ML-r2SCAN+rVV10 predicts that amorphous Si0.39Al0.39B0.22OxNy (N/(N+O) = 0.68) (remark: a learned potential made the glass) has a ρ of 2.86 g/cm^3.

ML-r2SCAN+rVV10 predicts that amorphous As30Sb12Bi8Se50 (remark: a learned potential made the glass) has a ρ of 5.00 g/cm^3.

ML-r2SCAN+rVV10 predicts that amorphous B0.68Al0.32OxNy (N/(N+O) = 0.22) (remark: a learned potential made the glass) has a ρ of 2.30 g/cm^3.

ML-r2SCAN+rVV10 predicts that amorphous Hf0.61Lu0.14Ta0.14Si0.11O2 (remark: a learned potential made the glass) has a ρ of 8.45 g/cm^3.

ML-r2SCAN+rVV10 gives amorphous As27La50Zr23 (remark: a learned potential made the glass) a ρ of 6.30 g/cm^3.

ML-r²SCAN predicts that amorphous Co40Fe24Nb16Ta20 (remark: a learned potential made the glass) has a ρ of 10.83 g/cm^3.

ML-r2SCAN+rVV10 predicts that amorphous Ge14Sn16Te70 (remark: a learned potential made the glass) has a ρ of 5.75 g/cm^3.

ML-r2SCAN+rVV10 predicts that amorphous Nb56Si44 oxynitride with 43% N (remark: a learned potential made the glass) has a ρ of 4.21 g/cm^3.

ML-r²SCAN predicts that amorphous Fe81P9Zr10 (remark: a learned potential made the glass) has a ρ of 7.29 g/cm^3.

ML-r2SCAN+rVV10 gives amorphous In74Sn17Ga9 oxide (remark: a learned potential made the glass) a ρ of 6.73 g/cm^3.

ML-r2SCAN+rVV10 gives amorphous P0.62In0.17Nb0.1Hf0.11O2.275 (remark: a learned potential made the glass) a ρ of 3.88 g/cm^3.

ML-r2SCAN+rVV10 predicts that amorphous La0.69Al0.16Si0.15O1.575 (remark: a learned potential made the glass) has a ρ of 5.46 g/cm^3.

ML-r2SCAN+rVV10 gives amorphous Mg0.8Lu0.2O1.1 (remark: a learned potential made the glass) a ρ of 4.66 g/cm^3.

ML-r2SCAN+rVV10 predicts that amorphous Al0.47Ti0.45Si0.08O1.765 (remark: a learned potential made the glass) has a ρ of 3.46 g/cm^3.

ML-r2SCAN+rVV10 gives amorphous Zr0.62Hf0.2Ba0.18O1.82 (remark: a learned potential made the glass) a ρ of 6.11 g/cm^3.

ML-r2SCAN+rVV10 predicts that amorphous La92Ti8 oxide (remark: a learned potential made the glass) has a ρ of 6.10 g/cm^3.

ML-r2SCAN+rVV10 predicts that amorphous Al91Zr9 oxynitride with 28% N (remark: a learned potential made the glass) has a ρ of 3.40 g/cm^3.

ML-r2SCAN+rVV10 gives amorphous Ag8Ga11Ge44Se37 (remark: a learned potential made the glass) a ρ of 5.33 g/cm^3.

ML-r2SCAN+rVV10 gives amorphous Al0.46Zr0.45Ge0.09O1.77 (remark: a learned potential made the glass) a ρ of 4.49 g/cm^3.

ML-r2SCAN+rVV10 gives amorphous Nb77Ni13W10 oxide (remark: a learned potential made the glass) a ρ of 4.37 g/cm^3.

ML-r2SCAN+rVV10 gives amorphous Al42Sr26Ba25Zr7 oxynitride with 22% N (remark: a learned potential made the glass) a ρ of 4.39 g/cm^3.

ML-r2SCAN+rVV10 gives amorphous Zr0.72Y0.28O1.86 (remark: a learned potential made the glass) a ρ of 5.43 g/cm^3.

ML-r2SCAN+rVV10 gives amorphous Ti0.51La0.49O1.755 (remark: a learned potential made the glass) a ρ of 5.26 g/cm^3.

ML-r2SCAN+rVV10 predicts that amorphous Ge27In27Te46 (remark: a learned potential made the glass) has a ρ of 5.76 g/cm^3.